Machine-learning estimates, not calculations

1. Mo(110)/Mo5Si3(101) (W5Si3 structure) interface: surrogate r2SCAN+rVV10 (remark: this method has passed no lab check, and failed one on pairs that react) interface separation energy 4.67 J/m2
2. hexagonal Tb(10-11)/hexagonal Re(0001) stack: surrogate r2SCAN+rVV10 work of separation per unit area 3.61 J/m2
3. Fm-3m PtIn2(110) on P42/mnm MnF2(110): surrogate r2SCAN+rVV10 (remark: this method failed a lab check: work of separation) work of separation per unit area 0.63 J/m2
4. Fm-3m Ir(111) on Im-3m Ta(110): surrogate r2SCAN+rVV10 work of separation per unit area 6.35 J/m2
5. B1 HoS(100)/mullite-type Bi2Al4O9(001) stack: surrogate r2SCAN+rVV10 (remark: this method failed a lab check: work of separation) work of separation per unit area 1.11 J/m2
6. B2 TmTl(110)/rhombohedral GeSb2Te4(0001) stack: surrogate r2SCAN+rVV10 (remark: this method failed a lab check: work of separation) work of separation per unit area 1.23 J/m2
7. rhombohedral PdCoO2(01-12)/hexagonal WC(10-11) stack: surrogate r2SCAN+rVV10 work of separation per unit area 3.19 J/m2
8. K(110)/PbWO4(101) (scheelite structure) interface: surrogate r2SCAN+rVV10 (remark: this method failed a lab check: a work of adhesion's change between two substrates) interface separation energy 0.76 J/m2
9. cubic YZn(100)/fcc Cu(110) stack: surrogate r2SCAN+rVV10 work of separation per unit area 3.47 J/m2
10. cubic SrPd2(100)/cubic Nb3Sn(111) stack: surrogate r2SCAN+rVV10 work of separation per unit area 2.68 J/m2
11. C49 ZrSi2(021)/L12 Ni3Si(111) stack: surrogate r2SCAN+rVV10 work of separation per unit area 3.38 J/m2
12. MoSi2-type OsAl2(001)/orthorhombic AlGaN2(010) [wurtzite (10-10)] stack: surrogate r2SCAN+rVV10 work of separation per unit area 2.77 J/m2